ML-DFT-r2SCAN predicts that C and Mn on each other's sites in MnCS2 in I-42d (charge: 0) has a formation energy of a pair of neighbouring anti-site defects of 3.64 eV.
ML-DFT-r2SCAN gives Pd/Sn site exchange in Ba3Pd3Sn in Cmcm (charge: 0) a formation energy of a pair of neighbouring anti-site defects of 0.87 eV.
ML-DFT-r2SCAN predicts that Ge/Sn site exchange in Ba2SnGeP4 in I-4 (charge: 0) has a formation energy of a pair of neighbouring anti-site defects of 0.17 eV.
ML-DFT-r2SCAN predicts that Pr and Mo on each other's sites in Pr3MoO6(BO3) in P63 (charge: 0) has a formation energy of a pair of neighbouring anti-site defects of 4.82 eV.